Surrogate-model predictions

When Hf on In's site next to K on In's site in InGaZnO4 (P2/m) (an ordered alloy) is calculated with ML-predicted hybrid DFT (HSE06) (remark: shallow levels aren't counted), the donor level (1+/0) above Ev is 0.57 eV.

When a Li(Al)-Fe(Al) pair in α-Al2O3 is calculated with ML-estimated hybrid DFT (HSE06) (remark: shallow levels aren't counted), the acceptor level (0/1-) above Ev is 1.5 eV.

When Mn on Zr's site next to interstitial Co in monoclinic ZrO2 (P21/c) is calculated with ML-hybrid DFT (HSE06), the pairing energy for Mn(Zr)²⁻ + Co(i)⁰ ⇌ (Mn(Zr)-Co(i))²⁻ (positive if bound) is 0.72 eV.

We ran surrogate DFT (r2SCAN) on Sr migration by the vacancy mechanism in SiC (P63mc) (4H, on C's site, paired with a vacancy of C, charge -2) and found that its migration barrier is 4.13 eV.

We ran estimated hybrid DFT (HSE06) on a Na(Hf)-F(O) pair in monoclinic HfZrO4 (Pc, #7) (ordered alloy) (remark: shallow levels aren't counted) and found that its transition level (0/2-) above Ev is 1.41 eV.

When a Cl(i)-B(Ca) pair in fluorite CaF2 is calculated with estimated hybrid DFT (HSE06) (remark: shallow levels aren't counted), the double donor level (2+/1+) above Ev is 1.94 eV.

We ran estimated hybrid DFT (HSE06) on a S(O)-C(O) pair in quartz-type GeO2 (remark: shallow levels aren't counted) and found that its triple donor level (3+/2+) above Ev is 0.75 eV.

When a Na(i)-P(C) pair in diamond (C) is calculated with ML-predicted hybrid DFT (HSE06) (remark: shallow levels aren't counted), the acceptor level (0/1-) above Ev is 4.95 eV.

When Mo on B's site next to Zr on B's site in h-BN (P63/mmc) is calculated with surrogate hybrid DFT (HSE06) (remark: shallow levels aren't counted), the double donor level (2+/1+) above Ev is 2.27 eV.

When a Va(O)-Sc(Ga) pair in beta-Ga2O3 (C2/m, #12) is calculated with surrogate hybrid DFT (HSE06) (remark: shallow levels aren't counted), the transition level (2+/0) above Ev is 2.79 eV.

We ran ML-DFT (r2SCAN) on F migration by the interstitial mechanism in SrTiO3 (I4/mcm) (tetragonal, charge +1) and found that its migration barrier is 1.7 eV.

When an In(Zr)-Cd(Si) pair in zircon-type ZrSiO4 is calculated with estimated hybrid DFT (HSE06), the pairing energy for Cd(Si)¹⁺ + In(Zr)⁰ ⇌ (Cd(Si)-In(Zr))¹⁺ (positive if bound) is 0.57 eV.